A fitted model's guesses for known or invented materials (not first-principles results).

With ML-r2SCAN, we obtain for Zn5Cr2N7 (Cc, monoclinic) a −ε′/ε″ (633 nm) of 0.01.